Within ML-DFT-r2SCAN, amorphous B$_2$O$_3$-ZnO (molar ratio 41.8:58.2) (remark: a learned potential made the glass) is found to have a total dielectric constant (electronic + ionic) of 7.33.